# Values estimated by a neural network for materials that may not exist

2L-AuMoTe₄
functional: ML-r2SCAN+rVV10
remark: this method failed a lab check
energy per unit area required to separate the layers: 0.373 J m-2

bilayer BiMgP2Se6
functional: ML-r2SCAN+rVV10
remark: this method failed a lab check
energy per unit area required to separate the layers: 0.244 J m-2